These notes report only estimates from a machine-learned model of what the named methods would give, not calculations or measurements. Some random noise has been added.

For the Pt–Sn complex (Pt_Si–Sn_Si) in 4H-SiC, surrogate HSE06 hybrid DFT gives the pair binding energy (neutral defects, energy released on pairing) as 0.6 eV.
The surrogate HSE06 hybrid DFT pair binding energy (neutral defects, positive if bound) for a bromine atom occupying a nitrogen lattice site paired with a ruthenium atom occupying an aluminum lattice site (BrN–RuAl) in 2H-AlN is 1.1 eV.
Note on the hafnium–aluminum complex (Hf$_\text{i}$–Al$_\text{Ga}$) in zinc-blende gallium phosphide (#216): pairing energy for neutral pair from neutral constituents (positive if bound) with surrogate HSE06 hybrid DFT is 0.53 eV.
Density functional theory with surrogate HSE06 hybrid DFT puts the association energy (positive means attraction) for neutral pair from neutral constituents for Bi replacing As neighboring the vanadium interstitial in zinc-blende BAs at about 0.71 eV.
Surrogate HSE06 hybrid DFT predicts the association energy for neutral defects (energy released on pairing) for the antimony–zinc complex (Sb_Ga–Znᵢ) in CuAu-type InGaAs₂ (ordered mixed crystal) to be about 0.64 eV.
Our surrogate HSE06 hybrid DFT estimate of the binding energy (positive if they attract) (between neutral defects) for the oxygen-nitrogen pair (O_S–N_S) in 2H-molybdenum disulphide (No. 194) is 0.3 eV.
Based on surrogate HSE06 hybrid DFT, the complex binding energy (energy cost of separating the pair) for neutral pair from neutral constituents for a complex of a Sc interstitial defect and a Ru interstitial defect (Sc_i–Ru_i) in cubic CdTe is estimated at 2.00 eV.
When the P-C pair (P_In–C_i) in cubic indium oxide is treated with surrogate HSE06 hybrid DFT, the complex binding energy (neutral defects, isolated defects minus complex) is 1.0 eV.
In this work, the binding energy of the complex (energy released on pairing) for neutral pair from neutral constituents for the palladium interstitial neighboring the scandium interstitial in sinoite (disilicon dinitride oxide) at the surrogate HSE06 hybrid DFT level is 1.7 eV.
Result for a Ba-on-Ge substitution complexed with a S-on-O substitution in quartz-type GeO2, surrogate HSE06 hybrid DFT level, binding energy for neutral defects (positive = bound): 2.44 eV.
With surrogate HSE06 hybrid DFT, the pairing energy (neutral defects, positive if bound) for Cr on Cd's site next to Cu on Cd's site in zinc-blende CdTe (F-43m) is about 1.3 eV.
What does surrogate HSE06 hybrid DFT give for the binding energy (positive if they attract) (between neutral defects) of interstitial B next to interstitial Li in alpha-quartz GeO2 (P3121)? about 1.6 eV.
When the Se monovacancy and C at a site normally held by Se on neighbouring sites in 1L-MoSe₂ is treated with surrogate HSE06 hybrid DFT, the defect binding energy (pair and separate parts all uncharged, positive means bound) is 1.4 eV.
Question: For the Ca–Nb complex (Ca_In–Nb_In) in bixbyite In2O3 (No. 206), what is the binding energy (positive if bound) for neutral pair from neutral constituents in surrogate HSE06 hybrid DFT? Answer: 3.51 eV.
Our surrogate HSE06 hybrid DFT estimate of the pair binding energy (positive if bound) for neutral pair from neutral constituents for a Pd substitutional on Si next to the Au interstitial in hafnon (hafnium(IV) silicate) is about 3.3 eV.
The surrogate HSE06 hybrid DFT data give the E_bind (> 0 is attractive) for neutral pair from neutral constituents for Y on W's site next to interstitial F in 2H-WS2 (P63/mmc) as 1.0 eV.
In the surrogate HSE06 hybrid DFT description of As on F's site next to interstitial Ru in CaF2 (Fm-3m), the binding energy (positive if they attract) (between neutral defects) is 5.35 eV.
